Learned estimates of DFT results (not calculations).

We ran ML-r²SCAN+rVV10 shifted to the HSE06 gap on (Si6H10O2)Cl2 (P-1) and found that its Abbe's number is 27.

We ran ML-r²SCAN shifted to the HSE06 gap on La2SeO2 (I4_1md, tetragonal) and found that its Abbe's number is 17.

When InTlF4 (C2/c, monoclinic) is calculated with ML-r²SCAN shifted to the HSE06 gap, the Abbe's number is 32.

When Al2BaAs2O7 (R32, rhombohedral) is calculated with ML-r²SCAN shifted to the HSE06 gap, the Abbe's number is 39.

When CrAg2Te4O12 (C2/c, monoclinic) is calculated with ML-r²SCAN shifted to the HSE06 gap, the Abbe's number is 13.

We ran ML-r²SCAN shifted to the HSE06 gap on LiAs3O8 (P2_1/m, monoclinic) and found that its Abbe's number is 35.

When ErLa2O2F5 (P-1, triclinic) is calculated with ML-r²SCAN shifted to the HSE06 gap, the Abbe's number is 67.

We ran ML-r²SCAN+rVV10 shifted to the HSE06 gap on AgNaCsCl3 (P2_1/m, monoclinic) and found that its Abbe's number is 37.

We ran ML-r²SCAN+U shifted to the HSE06 gap on Cr3CsO8 (Pnma, orthorhombic) and found that its Abbe's number is 13.

We ran ML-r²SCAN+rVV10 shifted to the HSE06 gap on Rb2SrPbCl6 (P21/c) and found that its Abbe's number is 32.

We ran ML-r²SCAN+rVV10 shifted to the HSE06 gap on Sn2TeBr6 (P-31m, trigonal) and found that its Abbe's number is 8.

We ran ML-r²SCAN shifted to the HSE06 gap on Sn2La3O8Cl (C2/c, monoclinic) and found that its Abbe's number is 38.

We ran ML-r²SCAN+U shifted to the HSE06 gap on Cs2BaZnV2O8 (P-3m1) and found that its Abbe's number is 31.

We ran ML-r²SCAN+rVV10 shifted to the HSE06 gap on As17F11ClSe2 (P2_1, monoclinic) and found that its Abbe's number is 7.

We ran ML-r²SCAN+rVV10 shifted to the HSE06 gap on C3H12Ag2Br2N6S3 (P2/c, monoclinic) and found that its Abbe's number is 23.

When Cs2Na2TeS (P4mm) is calculated with ML-r²SCAN+rVV10 shifted to the HSE06 gap, the Abbe's number is 12.

We ran ML-r²SCAN+rVV10 shifted to the HSE06 gap on ThK2ICl5 (I4mm, tetragonal) and found that its Abbe's number is 31.

We ran ML-r²SCAN+U shifted to the HSE06 gap on CuCaBa2Ge2F14 (P2_1, monoclinic) and found that its Abbe's number is 50.

We ran ML-r²SCAN shifted to the HSE06 gap on C12H22BN (P6_3/mcm, hexagonal) and found that its Abbe's number is 46.

We ran ML-r²SCAN+rVV10 shifted to the HSE06 gap on PbCeO8Te2 (C2/m, monoclinic) and found that its Abbe's number is 17.

We ran ML-r²SCAN+U shifted to the HSE06 gap on TiGa2ZnO6 (C2/c, monoclinic) and found that its Abbe's number is 30.

We ran ML-r²SCAN shifted to the HSE06 gap on PtCa6O8 (Fm-3m, cubic) and found that its Abbe's number is 31.

We ran ML-r²SCAN+U shifted to the HSE06 gap on K2WF6 (Fm-3m) and found that its Abbe's number is 53.

When ErH10C12O9 (Fdd2, orthorhombic) is calculated with ML-r²SCAN+rVV10 shifted to the HSE06 gap, the Abbe's number is 21.

When Cs2BrF (P4/nmm) is calculated with ML-r²SCAN shifted to the HSE06 gap with spin–orbit coupling, the Abbe's number is 42.

We ran ML-r²SCAN shifted to the HSE06 gap on In6WO12 (R-3) and found that its Abbe's number is 25.

When RhHgTlCl6 (P312, trigonal) is calculated with ML-r²SCAN shifted to the HSE06 gap, the Abbe's number is 13.

When Ca2CsIO6 (P2_1/c, monoclinic) is calculated with ML-r²SCAN shifted to the HSE06 gap, the Abbe's number is 46.

When CaTh(CN2)3 (R3) is calculated with ML-r²SCAN shifted to the HSE06 gap, the Abbe's number is 26.

When BiYSe3 (P6_3cm, hexagonal) is calculated with ML-r²SCAN+U shifted to the HSE06 gap, the Abbe's number is 6.2.

When BiGaF6 (R-3) is calculated with ML-r²SCAN shifted to the HSE06 gap, the Abbe's number is 47.

We ran ML-r²SCAN+rVV10 shifted to the HSE06 gap on C10H18Pb6 (P2_1/c, monoclinic) and found that its Abbe's number is 7.